Machine-learning estimates, not calculations

According to ML-estimated r2SCAN+rVV10, Im-3m Nb(110) on P-43m Cu3NbSe4(110) (remark: this method failed a lab check: work of separation) has a work of separation (WoS) of 1.87 J/m^2.